Output of a DFT surrogate (not calculations)

formula & theory & remark & work of interfacial separation [J m-2] \\
\hline
Fm-3m HfN(100) grown on Fm-3m PbS(100) & ML-r2SCAN+rVV10 & this method failed a lab check & 1.44 \\
R-3m MgAl2Se4(0001) on Fm-3m SnF3(100) & ML-r2SCAN+rVV10 & this method failed a lab check & 0.15 \\
P6$_3$/mmc PtSn(10-11) grown on Pnnm CaBr$_2$(110) & ML-r2SCAN+rVV10 & this method failed a lab check & 0.50 \\
Pnma PdGe(101) grown on P-3m1 Mg$_3$Sb$_2$(10-11) & ML-r2SCAN+rVV10 & this method failed a lab check & 1.23 \\
P6$_2$22 NbGe$_2$(10-10) grown on C2/c BiVO$_4$(010) & ML-r2SCAN+rVV10 & this method failed a lab check & 1.61 \\
I-43d Cu$_{15}$Si$_4$(100) grown on I4/mmm Sm$_2$O$_2$Te(101) & ML-r2SCAN+rVV10 & this method failed a lab check & 1.26 \\
P63/m LaBr3(10-10) on Fd-3m Ge(111), fit 3 & ML-r2SCAN+rVV10 & this method failed a lab check & 0.42 \\
Pm-3m LaPd$_3$(100) grown on C2/m Nb$_2$Se(001) & ML-r2SCAN+rVV10 & this method failed a lab check & 2.10 \\